Values estimated by a neural network (not calculations):

[ML-r2SCAN+rVV10] Ca₂ZnAs₂ [#36] (remark: without LO-TO splitting): highest-frequency Γ mode without LO–TO splitting = 256 1/cm
[ML-r2SCAN+rVV10] CsNaSn₂S₃ [#5], temperature: 300: r2SCAN-BTE orientationally averaged lattice thermal conductivity at room temperature in the isotopically pure limit = 0.56 W/mK
[ML-DFT-HSE06] SrMn2O(PO4)2 [C2]: estimated E_gap = 2.95 eV
[ML-DFT-r2SCAN] CrIr₃Cd₂ [#123]: formation energy = -0.02 eV per atom
[ML-DFT-HSE06] amorphous Al₂₁.₅Mg₈.₈Ti₅.₂Si₄.₄O₆₀.₂ (remark: a learned potential made the glass): estimated band gap (tail states included) = 4.59 eV
[ML-DFT-r2SCAN] amorphous As94Al6 oxide (remark: a learned potential made the glass): estimated band gap (tail states included) = 3.25 eV
[ML-DFT-r2SCAN] CaCdSn2Se4O12 [C2/c]: modulus of rigidity (G) = 19.7 GPa
[ML-DFT-r2SCAN] ZnTe(001) covered by ScNiGa₂: interface energy = 0.42 J m⁻²
[ML-r2SCAN+rVV10] Sn(100)/FeB-structured TiB(210) interface (remark: this method failed a lab check): reversible work per unit area to separate the interface into two free surfaces = 2.21 J m⁻²
[ML-DFT-r2SCAN] Ti₅VN₃ [#12], (100) slab: workfunction = 3.69 eV
[an ML model of a dielectric-dependent hybrid + SOC] junction between BaTiO₃ and Sr₀.₅Pb₀.₅Zr₀.₂₅Sn₀.₇₅O₃, strained to KTa₀.₇₅Sb₀.₂₅O₃ (001) (remark: this method failed a lab check): hole barrier from BaTiO₃ into Sr₀.₅Pb₀.₅Zr₀.₂₅Sn₀.₇₅O₃ = -0.32 eV
[ML-DFT-r2SCAN] KHf₂S₄ [#62], (101) slab: workfunction = 3.40 eV
[ML-HSE06 + SOC] junction between Zn₀.₇₅Cd₀.₂₅S₀.₁₈₇₅Se₀.₁₂₅Te₀.₆₈₇₅ and Si₀.₅Ge₀.₄₃₇₅Sn₀.₀₆₂₅, strained to Ge (001) (remark: this method failed a lab check): hole barrier from Zn₀.₇₅Cd₀.₂₅S₀.₁₈₇₅Se₀.₁₂₅Te₀.₆₈₇₅ into Si₀.₅Ge₀.₄₃₇₅Sn₀.₀₆₂₅ = -0.28 eV
[ML-RPBE] Ir₃Te₈ [#148], (10-11) slab: DFT-RPBE adsorption energy E_ads of H = -0.39 eV
[ML-r2SCAN+rVV10] NdHo₃S₆ [#11], (12-1) slab: specific surface energy = 0.90 J m⁻²
[ML-DFT-r2SCAN] AlPt–amorphous SiO₂ interface (remark: a learned potential made the glass): work per unit area to separate the interface without relaxation = 0.71 J m⁻²
[ML-DFT-r2SCAN] Ga₃Sn–amorphous SiO₂ interface (remark: a learned potential made the glass): work per unit area to separate the interface without relaxation = 0.10 J m⁻²
[an ML model of the study of a defect (r2SCAN, against HSE06's band edges)] Mg₂SnGeP₄ [#82], La_Ge (remark: further charges may be stable): mid-gap defect formation energy in the most favourable chemical-potential limit = 2.76 eV
[ML-DFT-r2SCAN] Ti₄NiCu [#123]: plasma frequency = 3.56 eV
[an ML model of the study of adsorption in HSE06+D4 (starting from r2SCAN's structures)] KAcTi3Fe5Ge3 [P212121], (001) surface: OH adsorption energy (HSE06+D4) = -1.38 eV
[ML-DFT-r2SCAN] Tl₃Mn–amorphous HfSiO₄ interface, with 4.5 O/nm² at the interface (remark: a learned potential made the glass; this method failed a lab check): Φ_m,eff = 4.80 eV
[ML-r2SCAN with HSE06 band edges] ZnTe(110) covered by HfNi₂Si₂ (remark: this method failed a lab check): Schottky barrier Φ_n = 1.15 eV
[ML-DFT-r2SCAN] NaSr5GdMg5O12 [P21/m] (remark: without LO-TO splitting): highest-frequency Γ mode without LO–TO splitting = 636 1/cm
[ML-DFT-r2SCAN] Ca3Mg16NiIrPd [P4/nmm]: plasma frequency = 4.48 eV